Learned estimates of DFT results for possibly hypothetical materials.

Calculations on Nb(110) bonded to Si-terminated A15-type Mo₃Si(110) with ML-r2SCAN+rVV10 (remark: this method failed a lab check) yield an interfacial cleavage energy of 4.3 J m-2.

Calculations on Ag(001) bonded to orthorhombic perovskite-type NaTaO₃(001) with ML-r2SCAN+rVV10 (remark: this method failed a lab check) yield an interfacial cleavage energy of 0.6 J m-2.

Calculations on Pb(111) bonded to α-MoB-type MoB(112) with ML-r2SCAN+rVV10 (remark: this method failed a lab check) yield an interfacial cleavage energy of 1.7 J m-2.

Calculations on W(110) on Ta-ended TaB2(0001) (aluminium diboride structure) with ML-r2SCAN+rVV10 (remark: this method failed a lab check) yield an interfacial cleavage energy of 6.2 J m-2.

Calculations on CuZn(110) bonded to andalusite-type Al₂SiO₅(001) with ML-r2SCAN+rVV10 (remark: this method failed a lab check) yield an interfacial cleavage energy of 0.8 J m-2.

With ML-r2SCAN+rVV10, we obtain for NiAl(110) bonded to calcite-type CaCO₃(10−14) (remark: this method failed a lab check) an interfacial cleavage energy of 0.6 J m-2.

With ML-r2SCAN+rVV10, we obtain for Ni(001) bonded to ruthenium diboride-type RuB₂(210) (remark: this method failed a lab check) an interfacial cleavage energy of 4.1 J m-2.

Calculations on Al₃Sc(111) bonded to zircon-type HfSiO₄(101) with ML-r2SCAN+rVV10 (remark: this method failed a lab check) yield an interfacial cleavage energy of 1.3 J m-2.

With ML-r2SCAN+rVV10, we obtain for Sn(100) bonded to Hf-terminated aluminium diboride-type HfB₂(0001) (remark: this method failed a lab check) an interfacial cleavage energy of 3.3 J m-2.

Calculations on CuZn(110) bonded to rutile-type MgF₂(100) with ML-r2SCAN+rVV10 (remark: this method failed a lab check) yield an interfacial cleavage energy of 0.3 J m-2.

Calculations on Cu(001) bonded to ZrO₂(101) (tetragonal zirconia type) with ML-r2SCAN+rVV10 (remark: this method failed a lab check) yield an interfacial cleavage energy of 1.1 J m-2.

With ML-r2SCAN+rVV10, we obtain for Zn(0001) bonded to rock salt-type VN(001) (remark: this method failed a lab check) an interfacial cleavage energy of 1.0 J m-2.

With ML-r2SCAN+rVV10, we obtain for Nb(110) bonded to rock salt-type TaC(001) (remark: this method failed a lab check) an interfacial cleavage energy of 3.7 J m-2.

With ML-r2SCAN+rVV10, we obtain for Ca(111) bonded to FeB-type TiSi(001) (remark: this method failed a lab check) an interfacial cleavage energy of 1.8 J m-2.

Calculations on NiAl(110) bonded to CuAl2-type Ni₂B(101) with ML-r2SCAN+rVV10 (remark: this method failed a lab check) yield an interfacial cleavage energy of 3.9 J m-2.

With ML-r2SCAN+rVV10, we obtain for Sn(100) bonded to fluorite-type SrF₂(110) (remark: this method failed a lab check) an interfacial cleavage energy of 0.3 J m-2.